formula, space group, theory, log moment slope with log volume
NiRh6Si4, #187, ML-r2SCAN, 2.22